Estimates from a network trained on simulations (not first-principles results)

* GdYO2F2 (space group P222): ML-r²SCAN static ε_r 13.7
* SrCuO3 (space group Pbcm): ML-r²SCAN static ε_r 11.9
* scheelite-type LiBiF4: ML-r²SCAN static ε_r 19.5
* Ca2BeP2 (space group Cmc2_1): ML-r²SCAN static ε_r 14.9